- Li₂CaHf₃Co₂N₆ [Ibam]: ML-DFT-r2SCAN E_coh 5.73 eV atom⁻¹
- La₂Au₅Si₃ [Ibam]: ML-DFT-r2SCAN E_coh 4.60 eV atom⁻¹
- Ca₂RhH₆ [Fm3̄m]: ML-DFT-r2SCAN E_coh 3.27 eV atom⁻¹
- Ba₇Ga₃Fe [P4̄3m]: ML-DFT-r2SCAN E_coh 2.56 eV atom⁻¹
- Al6As2Se5O [Pm]: ML-r2SCAN+rVV10 E_coh 4.35 eV atom⁻¹
- PtZnAl [Imma]: ML-DFT-r2SCAN E_coh 4.26 eV atom⁻¹
- Zr₈Po₄N₃O [P6̄m2]: ML-DFT-r2SCAN E_coh 5.69 eV atom⁻¹
- CsAsC₂F₈ [P2₁2₁2₁]: ML-DFT-r2SCAN E_coh 4.21 eV atom⁻¹
- Ti₂AgSn₄ [I4/mmm]: ML-DFT-r2SCAN E_coh 3.67 eV atom⁻¹
- Tl₂Si₂O₇ [P4₁2₁2]: ML-DFT-r2SCAN E_coh 4.97 eV atom⁻¹
- PtGa₂Te₂ [R3̄m]: ML-DFT-r2SCAN E_coh 3.60 eV atom⁻¹
- Cs₂Mg₇Ti₇Si₇O₃₆ [P2₁]: ML-r2SCAN+rVV10 E_coh 6.28 eV atom⁻¹
- MgPdRh [F4̄3m]: ML-r2SCAN+rVV10 E_coh 4.34 eV atom⁻¹
- La₅Zr₁₀Sn₆Ru₃ [Cm]: ML-r2SCAN+rVV10 E_coh 5.66 eV atom⁻¹
- TiMnRhGa [Pmmm]: ML-DFT-r2SCAN E_coh 4.64 eV atom⁻¹
- Co₃ScS₆ [C2/m]: ML-DFT-r2SCAN E_coh 4.46 eV atom⁻¹
- Ta2V3Si3 [I4cm]: ML-DFT-r2SCAN E_coh 6.09 eV atom⁻¹
- Rb₅Sr₁₀AgAs₈P₂ [P1̄]: ML-r2SCAN+rVV10 E_coh 3.27 eV atom⁻¹
- Rb₂ZnH₄ [Pnma]: ML-DFT-r2SCAN E_coh 2.05 eV atom⁻¹
- Sr₅As₂OSe [Cmc2₁]: ML-r2SCAN+rVV10 E_coh 4.29 eV atom⁻¹
- LiLaAg2Sb2 [Fmmm]: ML-DFT-r2SCAN E_coh 3.43 eV atom⁻¹
- PdPt₃Ti₂ [C2/c]: ML-DFT-r2SCAN E_coh 5.99 eV atom⁻¹
- C4H6N2O7SeSr [P-1]: ML-r2SCAN+rVV10 E_coh 4.69 eV atom⁻¹
- TaLaMoGa₆ [Amm2]: ML-DFT-r2SCAN E_coh 4.20 eV atom⁻¹
- Y₆Ac₂O₁₀NF [Pm]: ML-DFT-r2SCAN E_coh 6.91 eV atom⁻¹
- Ba₈As₃NBr₄ [R3̄m]: ML-r2SCAN+rVV10 E_coh 4.10 eV atom⁻¹
- Y₂SiO₅ [P1]: ML-DFT-r2SCAN E_coh 6.98 eV atom⁻¹
- Au2(S2O5)(SO3)2 [C2/c]: ML-DFT-r2SCAN E_coh 3.78 eV atom⁻¹
- Ba₂In₃Ag₄Si [P4̄m2]: ML-DFT-r2SCAN E_coh 3.03 eV atom⁻¹
- PdTeO₂(SO₄) [P2₁/c]: ML-DFT-r2SCAN E_coh 3.92 eV atom⁻¹
- Sc₂YCu₃ [P3̄m1]: ML-DFT-r2SCAN E_coh 4.23 eV atom⁻¹
- Nb₄PdC [Pm]: ML-DFT-r2SCAN E_coh 6.64 eV atom⁻¹